Within ML-r²SCAN, HfMo3P4 in Pm is found to have an average interband ε₂ between 800 and 2500 nm of 33.1.
Within ML-r²SCAN, Ga6Ag5Sc in Immm, no. 71 is found to have a luminous transmittance T_lum for a 10 nm thin film of 17.6 %.